Estimates, from a fitted model

For each compound: ML-estimated bulk modulus [gigapascals]; ML-estimated formation enthalpy [eV/atom]; ML-estimated Debye temperature [K]; ML-estimated melting point [kelvin]
GaBa5O8 | 80 -2.60 278 1613
MgFe4CO9 | 167 -1.88 553 1453
MnCoBr5 | 15.8 -0.85 148 619
Sm2Mn2O7 (Fd-3m) | 204 -2.89 538 2002
MgBrF | 39.6 -2.82 312 1129
Cd2P2H4O9 | 54 -1.80 366 959
In0.995V0.005HO2 | 118 -1.60 446 1474
Cr3Ge7 | 109 -0.03 427 1100
Pd2W3H | 276 0.00 321 1765
RbFeI3 (C2/c) | 14.1 -0.94 116 764
Sb1.13As0.87 | 43.6 -0.04 230 842
GaBMo | 223 -0.36 556 1813
potassium hexabromopalladate | 16.2 -1.12 142 686
BaCaMgGe2O7 | 83 -2.73 409 1678
NaCu2NO5 | 39.8 -0.85 329 850
CaDy2Al2O7 | 185 -3.68 605 2066
EuFe2 | 81 0.00 248 1254
GdHO2 | 104 -2.83 371 1636
Na2Ce(PO4)2 | 63 -2.87 421 1208
Tl1.94Cd0.06Mn2O7 | 207 -1.45 381 1439
Au2IrPd2 | 202 0.04 229 1476
CuFeO3 | 148 -1.19 487 1258
Dy4TiSn5O17 | 189 -2.85 500 2001
YbSc2IO4 (P4/mmm) | 90 -3.44 343 2174